A machine-learned model estimated all of the following values to approximate the stated functional; they are not calculations or measurements. Some random noise has been added.

The predicted binding energy (positive if they attract) (between neutral defects) for a vacancy of Ga next to Te on Sb's site in zinc-blende GaSb (F-43m), using ML-predicted HSE06, is 1.17 eV.
Going by ML-predicted r²SCAN+rVV10, the interfacial work of separation (both surfaces relaxed, impurity retained by the one that binds it more strongly) for a film of palladium(001) on ruthenium dioxide (100) with F at 10.8 atoms per nm² at the interface (remark: this method has passed no lab check, and failed one on pairs that react) should be 2.1 J/m².
The ML-predicted r²SCAN+rVV10 film-substrate work of separation (including relaxation, with the impurity remaining on the surface where it is more stable) for the platinum(001)/iridium oxide (110) stack with 8.0 atoms of N per square nanometre between the layers (remark: this method has passed no lab check, and failed one on pairs that react) is 1.15 J/m².
The ML-predicted r²SCAN+rVV10 work of adhesion (energy per area to part the interface into relaxed surfaces, leaving the impurity where the energy is lower) for the interface between tantalum(110) and magnesium oxide (110) containing N at an areal density of 9.2 nm^-2 (remark: this method failed a lab check: a work of adhesion's change between two substrates) is 1.8 J/m².
The ML-predicted HSE06 data give the binding energy (positive if bound) for neutral pair from neutral constituents for a Cd–Li defect pair (Cd$_\text{Si}$–Li$_\text{i}$) in silicon-I as about 1.57 eV.
The ML-predicted r2SCAN value of the best-site segregation energy for one Ta atom in an interstitial position at the interface of dizirconium silicide on germanium(111) (remark: an idealized interface) is about -3.2 eV.
For the pairing energy (neutral pair from neutral constituents, energy released on pairing) of the S-Cl pair (S_O–Cl_i) in corundum (Al2O3), ML-predicted HSE06 yields 0.2 eV.
The ML-predicted HSE06 result for the binding energy (positive if they attract) (between neutral defects) of a complex of silicon-site cobalt and silicon-site copper (Co_Si–Cu_Si) in zinc blende SiGe (F-43m, #216, chemically ordered alloy) is about 0.4 eV.
